| Compound | Symmetry | Theory | Result |
|---|---|---|---|
| Ba2B2S5 | P1, No. 1 | ML-r2SCAN+rVV10 and r2SCAN | largest longitudinal piezoelectric voltage constant 105 mV m/N |
| Ba2MgO2I2 | I4/mmm, No. 139 | ML-r2SCAN with spin–orbit coupling | conduction-band spin splitting 0.0 meV |